Predictions of a model fitted to DFT for possibly hypothetical materials

Compound  Space group  Theory  Result
TaPt₃Cu  #15  ML-DFT-r2SCAN  reflectance (650 nm) 55.6 %
BaAlLuO4  Cm  ML-DFT-r2SCAN  gap slope with pressure 27 meV/GPa
Ca₃Mg₂₁Se₄S₂₀  #12  ML-r2SCAN+rVV10  longitudinal sound speed 6.97 km/s
Ca4In6CoSn3  P-43m  ML-DFT-r2SCAN  permittivity at 633 nm (ε1) -12.5
PuScSn₆  #123  ML-DFT-r2SCAN  cohesive energy with spin-orbit coupling 3.48 eV/atom
Mn₃Ni₂Au₂  #161  ML-DFT-r2SCAN  Poisson ratio 0.340
K₂Ca₂(CO₃)₃  #146  ML-DFT-r2SCAN  electron mass (in the ab plane) 0.70 m_e
Ca3Zn3B4S17  P21/c  ML-r2SCAN shifted to the HSE06 gap  onset of direct absorption at 1 per μm 3.36 eV
Ba₂ZnP₂  #14  ML-r2SCAN + spin-orbit coupling  conduction spin splitting 0.0 meV
C8H13BrO5Ru  Cmc21  ML-r2SCAN + spin-orbit coupling  conduction spin splitting 0.5 meV
C22H18Cu4N4O8  P-1  ML-r2SCAN+rVV10  mean sound speed 2.36 km/s
Ta2NS  R-3m  ML-DFT-r2SCAN  absorption of a small sphere in water (700 to 1350 nm) 3.82 μm²/μm³
Zn₄O₃S  #31  ML-r2SCAN+rVV10  universal anisotropy index 0.125
SnSe (tin selenide)  #107  ML-r2SCAN+rVV10  electron density of states mass 0.52 m_e
Pd2RuIr  P4/mmm  ML-DFT-r2SCAN  reflectance (650 nm) 80.1 %
SrTeSn4  P21/m  ML-DFT-r2SCAN  reflectance (633 nm) 62.9 %